Crystal & Theory & Remark & Result \\
\hline
amorphous Ti73N27 & ML-r²SCAN & a learned potential made the glass & energy of formation -0.9 eV per atom \\
junction between β-Ga₂O₃ and β-Al₀.₂₅In₀.₅Ga₁.₂₅O₃, coherently strained to (010)-oriented β-Al₀.₂₅Ga₁.₇₅O₃ & an ML model of a dielectric-dependent hybrid with spin–orbit coupling & this method failed a lab check & conduction band discontinuity ΔEc (positive if higher in the second layer) -0.3 eV \\